According to ML-r2SCAN shifted to the HSE06 gap, SrRh4Se8 (C2/m) has a 589 nm birefringence of 0.7.
At the ML-r2SCAN shifted to the HSE06 gap level, K2AgTcF8 (Cmmm) shows a 589 nm birefringence of 0.8.
According to ML-r2SCAN+rVV10 shifted to the HSE06 gap, Ba2MgIn2P4 (C2/m) has a 589 nm birefringence of 0.3.
At the ML-r2SCAN+rVV10 shifted to the HSE06 gap level, Mg2O3 (P21/m) shows a 589 nm birefringence of 0.15.